# Surrogate-model predictions for possibly hypothetical materials (not simulated directly)

* CoY2Si3 (Fmmm), Y_Co–Co_Y double antisite, charge: 0: ML-r²SCAN energy to exchange two nearby atoms 4.81 eV
* CoAlP2 (P63/mmc), Co_Al–Al_Co double antisite, charge: 0: ML-r²SCAN energy to exchange two nearby atoms 2.07 eV
* BaCd(SeO4)2 (R-3), Se and Ba on each other's sites, charge: 0: ML-r²SCAN energy to exchange two nearby atoms 5.64 eV
* MoHfGe (Pnma), Mo_Hf–Hf_Mo double antisite, charge: 0: ML-r²SCAN energy to exchange two nearby atoms 1.60 eV